1. ordered Ge$_{0.75}$Si$_{0.25}$O$_{2}$ in #154, Sb substitutional on Ge ($\mathrm{Sb_{Ge}}$): ML-HSE06 (remark: further charges may be stable) charge-state transition level (0/1-) referenced to the VBM 3.98 eV